To the reader: each result here is what a machine-learned model estimates the named functional would give, not a calculation or measurement. Some random noise has been added.

What does estimated r2SCAN give for the segregation energy (minimum dopant energy over interface sites minus its energy within the semiconductor) of C at an interstitial site at the Ge(001) face beneath a layer of YSb (remark: an idealized interface)? -1.8 eV.
The estimated r2SCAN+rVV10 relaxed separation work for a layer of Cu(111) on a substrate of YB6(111) (calcium hexaboride structure) with 2.3e14 Al atoms per square centimetre sandwiched between them (remark: this method has passed no lab check, and failed one on pairs that react) is 1.9 J/m2.
Estimated HSE06 puts the defect binding energy (pair and separate parts all uncharged, positive means bound) for SiGe, ordered as zinc blende (the real alloy is random) with a single vanadium interstitial sitting right next to the W_i defect at about 0.3 eV.
Applied to the 1NN complex of a vacant C site with In on a host lattice site in C (Fd-3m), estimated HSE06 gives the defect binding energy (pair and separate parts all uncharged, positive means bound) as 8.7 eV.
With the estimated HSE06 functional, the complex binding energy (sum of the two neutral formation energies minus that of the neutral pair) for an adsorbed O atom immediately neighbouring Cr occupying one W site in monolayer WS2 works out to 1.43 eV.
For the segregation energy (final minus initial energy as the dopant leaves the semiconductor interior for the best interface site) for one P atom in place of a host Si atom where RhO2 meets Si(110) (remark: an idealized interface), the estimated r2SCAN value is -0.2 eV.
Estimated impurity-modified work of separation for the Au(111)/Ta-ended Ta2N(10-11) (ε-Fe2N structure) stack with S at an areal density of 5.6 nm^-2 between the layers (remark: not checked against measurements) (estimated r2SCAN): 0.3 J/m2.
The interface segregation energy obtained with estimated r2SCAN for the Se-on-Ge substitution placed at the Cr-on-Ge(111) interface (remark: an idealized interface) is -2.2 eV.
Using estimated HSE06, we find that the binding energy (separated minus paired, all defects neutral) for Ti at an interstitial site directly beside Ru substituting for Zn in ZnO (P63mc) is 3.2 eV.
Q: What is the estimated r2SCAN+rVV10 relaxed separation work (lower of the values for leaving the impurity on the film or on the substrate) for Mo2C(101) (ζ-Fe2N structure) coated with Pb(001), with B impurities at 7.1e14 cm⁻² at the boundary (remark: this method has passed no lab check, and failed one on pairs that react)? A: 1.7 J/m2.
Applied to the interface between Cu(111) and TiSi-ended Ti5Si3(10-11) (Mn5Si3 structure) containing an amount of H equivalent to 0.14 ML (remark: not checked against measurements), estimated r2SCAN gives the work of separation (relaxed separated slabs minus the joined interface, per unit area, with the impurity on its preferred side) as 2.4 J/m².
The interfacial work of separation that estimated r2SCAN+rVV10 assigns to the Al3Sc(111)/MgF2(110) (rutile structure) stack with N at an areal density of 6.7 nm^-2 between the layers (remark: this method failed a lab check: a work of adhesion's change between two substrates) is 0.8 J/m².
The estimated HSE06 prediction for the binding energy (energy released when two neutral defects form a neutral pair) of the 1NN complex of the Cd_Ge substitutional defect with one P atom in place of a host Ge atom in SiGe, ordered as zinc blende (the real alloy is random) is 1.32 eV.
Checked the estimated r2SCAN interface segregation energy (referenced to the dopant inside the semiconductor, negative if the best interface site attracts it) for an interstitial S atom at the boundary between Si(001) and a film of YGa2 (relaxed from COD 1523117) (remark: an idealized interface) and got -4.0 eV.
With the estimated HSE06 functional, the pairwise binding energy for substitutional Fe on the W site in the first coordination shell of an extra Fe atom between lattice sites in WSe2 (P63/mmc) (remark: all defects neutral) works out to about 2.2 eV.
When an extra F atom between lattice sites where Sb meets Si(111) (remark: an idealized interface) is treated with estimated r2SCAN, the minimum segregation energy (interface minus semiconductor interior, at the most favourable site) is -1.46 eV.
As for Na at an interstitial site adjacent to substitutional Pd on the Ge site in Ge, the neutral complex binding energy with estimated HSE06 comes out at 0.9 eV.
